InGaAs (75% In)–In0.3125Al0.6875As0.9375P0.0625 heterointerface grown on InP(001) | ML-HSE06 + SOC (remark: this method failed a lab check) | CBM of In0.3125Al0.6875As0.9375P0.0625 relative to In0.75Ga0.25As 0.93 eV
SrVCl7 (P21/m) | ML-DFT (r2SCAN) | hole effective mass 2.77 m₀